tetragonal MgCdTe₂ in I-42d, Pd atom occupying a Mg lattice site, growth conditions most conducive to defect formation / ML-r²SCAN+rVV10 with HSE06 band edges (remark: further charges may be stable) / defect formation energy ΔHD,q (q = +1, EF = EV) 0.97 eV
orthorhombic WCu₄Zn in Pmmm / ML-r2SCAN / elastic constant C13 120 GPa
monoclinic HfSO₅ in P2₁/c / ML-HSE06 / estimated minimum direct energy gap 6.53 eV
tetragonal TaGeAs in P4/nmm / ML-LDA / average volume per atom 16.1 Å^3/atom